Estimates from a network trained on simulations for real and hypothetical materials

[ML-r2SCAN+rVV10] BaPbSn2Se4 [P2/m] (remark: without LO-TO splitting): top zone-centre optical mode = 152 cm^-1
[ML-r2SCAN+rVV10] K9Ho7H2Se15 [C2/c] (remark: without LO-TO splitting): top zone-centre optical mode = 889 cm^-1
[ML-r2SCAN meta-GGA] Y6AlWSe3O11 [P212121] (remark: without LO-TO splitting): top zone-centre optical mode = 836 cm^-1
[ML-r2SCAN meta-GGA] Ba2YBiO6 [Pmc21] (remark: without LO-TO splitting): top zone-centre optical mode = 677 cm^-1
[ML-r2SCAN+U] K2Sc3Cl8 [C2/m] (remark: without LO-TO splitting): top zone-centre optical mode = 288 cm^-1
[ML-r2SCAN meta-GGA] Bi2Ni2O5 [P-1] (remark: without LO-TO splitting): top zone-centre optical mode = 597 cm^-1
[ML-r2SCAN+rVV10] PaTe2 [P-3m1] (remark: without LO-TO splitting): top zone-centre optical mode = 150 cm^-1
[ML-r2SCAN+rVV10] MgNd2Si2O8 [R-3m] (remark: without LO-TO splitting): top zone-centre optical mode = 983 cm^-1
[ML-r2SCAN meta-GGA] ordered Hg0.0625Zn0.9375SiN2 [P1] (remark: without LO-TO splitting): top zone-centre optical mode = 947 cm^-1
[ML-PBEsol+U] LaMoSbO6 [Cmm2] (remark: without LO-TO splitting): top zone-centre optical mode = 797 cm^-1
[ML-HSE06 hybrid DFT] Dy3Zr2O9 [P-1] (remark: without LO-TO splitting): top zone-centre optical mode = 800 cm^-1
[ML-r2SCAN+U] LaTi3O6 [P32] (remark: without LO-TO splitting): top zone-centre optical mode = 672 cm^-1
[ML-r2SCAN+rVV10] Na3OAt [Pm-3m] (remark: without LO-TO splitting): top zone-centre optical mode = 334 cm^-1
[ML-r2SCAN meta-GGA] AuTi5O8 [F-43m] (remark: without LO-TO splitting): top zone-centre optical mode = 667 cm^-1
[ML-r2SCAN meta-GGA] Cs4CdV5O15I [P4] (remark: without LO-TO splitting): top zone-centre optical mode = 1035 cm^-1
[ML-r2SCAN meta-GGA] CaGa4S7 [C2/c] (remark: without LO-TO splitting): top zone-centre optical mode = 423 cm^-1